Estimated by a model fitted to DFT

ML-r2SCAN+rVV10 predicts that corundum-structured Al2O3(01−12) covered by Ca(001) (remark: this method failed a lab check: a work of adhesion's change between two substrates) has an ideal work of separation of 1.21 J/m2. ML-r2SCAN+rVV10 predicts that Be(0001) [P6_3/mmc] deposited on CaSb2O6(11-20) [P-31m] (remark: this method failed a lab check: work of separation) has an ideal work of separation of 3.52 J/m2. ML-r2SCAN+rVV10 gives P63/mmc Co(10-10) on Fm-3m KF(100) (remark: this method failed a lab check: work of separation) an ideal work of separation of 0.42 J/m2. ML-r2SCAN+rVV10 gives BaSnF6(11-20) [R-3] deposited on Fe2O3(0001) [R-3c] an ideal work of separation of 0.49 J/m2. ML-r2SCAN+rVV10 predicts that TiB2(0001) [P6/mmm] deposited on In2Ge2O7(111) [C2/m] (remark: this method failed a lab check: work of separation) has an ideal work of separation of 4.36 J/m2. ML-r2SCAN+rVV10 predicts that Ba2ZnSb2(011) [Ibam] deposited on V2MoO8(010) [Cmm2] has an ideal work of separation of 1.41 J/m2. ML-r2SCAN+rVV10 predicts that Nb3Si(100) [P4_2/n] deposited on TbZn(100) [Pm-3m] has an ideal work of separation of 3.47 J/m2. ML-r2SCAN+rVV10 gives TmAu(100) [Pm-3m] deposited on NiSb(10-10) [P6_3/mmc] an ideal work of separation of 2.44 J/m2. ML-r2SCAN+rVV10 predicts that Pmmn Cu3Al(021) on Pnma TcP3(100) (remark: this method failed a lab check: work of separation) has an ideal work of separation of 2.11 J/m2. ML-r2SCAN+rVV10 predicts that CaF2(111) [Fm-3m] deposited on SrUO4(01-12) [R-3m] has an ideal work of separation of 1.08 J/m2. ML-r2SCAN+rVV10 gives AlN(10-10) [P6_3mc] deposited on ZnCl2(110) [Pna2_1] an ideal work of separation of 1.08 J/m2. ML-r2SCAN+rVV10 predicts that ScPdSb(110) [F-43m] deposited on SnO2(110) [P4_2/mnm] has an ideal work of separation of 1.66 J/m2.